These calculated values have been blurred a little, so none is exact

Q: What does approximate HSE06 give for one Mg atom in place of a host Zr atom paired with a single Ta atom replacing Zr at nearest-neighbour distance in monoclinic ZrO2?
A: The binding energy evaluated at mid-gap is 0.52 eV.

Task: estimate the approximate HSE06 result for the +3 state of Au on interstitial sites in TiO2 (rutile) (remark: The test that the top is a first-order saddle didn't settle).
Answer: migration barrier (along [0 0 1]) 1.05 eV

Task: estimate the approximate HSE06 result for interstitial Ga diffusion in AlN (P63mc) (wurtzite, charge +3).
Answer: hopping barrier for long-range diffusion (within the (0 0 1) plane) 1.59 eV

Q: What does approximate HSE06 give for substitutional Si on the Hf sublattice next to W substituting for Hf in Hf0.5Zr0.5O2 in hafnia's polar orthorhombic form, with Hf and Zr in alternate (001) planes?
A: The defect-pair binding energy for Si_Hf(+1) + W_Hf(+2) → Si_Hf–W_Hf(+3) is -0.22 eV.

Q: What does approximate HSE06 give for Hf on Si's site next to Hf on Si's site in alpha-quartz SiO2 (P3221)?
A: The binding energy for E_F pinned at the conduction band's bottom is 0.36 eV.

Q: What does approximate HSE06 give for the first-neighbour pair formed by the Mo_In substitutional defect and interstitial O in bixbyite In2O3?
A: The binding energy (positive if they attract) (between neutral defects) is 2.49 eV.

Q: What does approximate HSE06 give for Ti substituting for Hf in monoclinic HfO2?
A: The distance of the +1/0 level below the conduction band is 5.17 eV.

Q: What does approximate r2SCAN give for the -1 state of the interstitial Au atom in Sc2O3 (bixbyite) (remark: In r2SCAN a form with the displaced host atom further from the guest, or the host further rearranged, lies up to 0.8 eV below the lowest compact form)?
A: The kinetic barrier to long-range diffusion (in all three dimensions) is 1.25 eV.

Task: estimate the approximate HSE06 result for a complex of a vacancy on the zinc site and a vacant zinc site in InGaZnO4 (P2/m) (an ordered alloy) (remark: v_Zn–v_Zn can rearrange into a lower defect; the host may rearrange around v_Zn(+1); a lower state of v_Zn(+1) may be missing).
Answer: energy lowering upon pairing, v_Zn(-2) + v_Zn(+1) → v_Zn–v_Zn(-1) 1.31 eV

Task: estimate the approximate HSE06 result for a nearest-neighbor pair of a vacant B site and Be at a B site in h-BN (P63/mmc) (remark: Be_B–v_B(-4) may not be converged; Be_B–v_B can rearrange into a lower defect; v_B(-3) may not be converged; v_B can rearrange into a lower defect).
Answer: binding energy for E_F pinned at the conduction band's bottom -1.67 eV

Task: estimate the approximate HSE06 result for a complex of the C-on-N substitution and the Fe_Ga substitutional defect at nearest-neighbour separation in wurtzite GaN (remark: C_N–Fe_Ga(+3) has rearranged away from the named sites).
Answer: energy of the +3/0 transition above the valence band top 0.12 eV

Q: What does approximate HSE06 give for a complex of a Te_Si substitution and a V_Si vacancy in diamond cubic Si (Fd-3m)?
A: The binding energy (positive if they attract) (between neutral defects) is 2.74 eV.